A fitted model's guesses.

With ML-r2SCAN, we obtain for crystalline NbPt on amorphous Al2O3 (remark: a learned potential made the glass) a unrelaxed work of separation of 2.91 J/m². With ML-HSE06 with spin–orbit coupling, we obtain for the interface of MgTe with ZnxMg1−xTe (x = 0.125) on CdTe(001) (remark: this method failed a lab check) a hole barrier from the first layer into the second of -0.12 eV. With ML-r²SCAN with HSE06 band edges, we obtain for a Mn(i) center in MnSn7O16 (manganese tin oxide) (#71) (in the growth that favours it most) (remark: further charges may be stable) a formation energy with Fermi level in mid gap of 0.09 eV. Calculations on non-crystalline 67.4HfO2–12.4Al2O3–20.2ZrO2 (mol%) with ML-r²SCAN+rVV10 (remark: a learned potential made the glass) yield a Young's modulus of 150 GPa.